Task: estimate the ML-HSE06+SOC result for In0.25Al0.75Sb/MgTe on GaSb(001) (remark: this method failed a lab check).
Answer: conduction-band edge of the second layer above that of the first layer 0.26 eV